Estimated by a model fitted to DFT

At the ML-predicted HSE06 level, P on Al's site next to Zn on Al's site in α-Al2O3 shows a fixed-charge binding energy for P_Al(+2) + Zn_Al(-1) → P_Al–Zn_Al(+1) of 1.14 eV.